Rough figures, taken from calculations and perturbed at random.

With the approximate HSE06 with spin–orbit coupling functional, the electron barrier from the first layer into the second for the AlAs1−xPx (x = 0.125)/gallium arsenide heterojunction, strained to Al0.375Ga0.625As (001) works out to 0.09 eV.
The approximate r2SCAN+rVV10 with HSE06 band edges hole barrier from the lower sheet into the upper for 1L-bismuth tellurobromide/1L-WSi2N4 (remark: this method failed a lab check: barrier for holes) is about 1.09 eV.
With the approximate r2SCAN (VASP, relaxed, k points: 4) functional, the shift of the electron barrier for the boron impurity occupying silicon site 2 in plane 5, surrounded by 4 Si, at an amorphous Ti0.50Si0.50 contact on silicon (sample 20) works out to about 1.06 eV.
For Ge migration by the vacancy mechanism in Ta (Im-3m, bcc, on Ta's site, paired with a vacancy of Ta), the solute-vacancy binding energy (positive if they attract) at the approximate r²SCAN level of theory is 0.4 eV.
Approximate r2SCAN+rVV10 puts the work of separation for tungsten disilicide (001) on barium nickelate (11-20) (remark: this method failed a lab check: work of separation) at 3.11 J/m².
Approximate r²SCAN predicts the segregation energy (from the interior of In0.25Ga0.75N) for F as an interstitial at the interface of In0.25Ga0.75N on GaN(0001) (0.95×10¹⁴ per cm²) to be 0.1 eV.
In approximate r²SCAN, the upper bound on the migration barrier (within the (0 1 0) plane) associated with C_{i} diffusion in C54 titanium disilicide is 1.26 eV.
Question: For Tl in place of Ge or Si at the interface of Ge on Si(111) (1.95×10¹⁴ per cm²), what is the segregation energy (from the interior of Si) in approximate HSE06? Answer: about -0.4 eV.
The value we adopt for the approximate r2SCAN+rVV10 with HSE06 band edges valence offset (film less substrate) of hafnium triselenide (001)/strontium metaniobate (010) is 1.8 eV.
